Estimated by a model fitted to DFT

Compound	Functional	Ideal work of separation [J/m2]
BeTe (110)/BiInO3 (100) stack	ML-r2SCAN+rVV10	1.65
Nb4O5 (201)/Co2MnGe (111) stack	ML-r2SCAN+rVV10	2.96